# Neural-network predictions for materials that may not exist

strontium fluoride chloride (SrClF) in No. 129, (110)-oriented surface by ML-r2SCAN+rVV10 → surface energy per unit area 0.61 J/m²
Pd₂FeZr(331) surface in No. 225 by ML-r²SCAN → electron work function 4.04 eV
Y₃Ni₇As₃IrRh₇ in No. 25 by ML-r²SCAN → predicted band-gap energy 0.00 eV
Sc₃InO₆ in No. 146, Zr dopant on a Sc site, in the growth that favours it most by ML-r2SCAN with HSE06 band edges (remark: further charges may be stable) → defect formation energy E^f for a mid-gap Fermi level -0.46 eV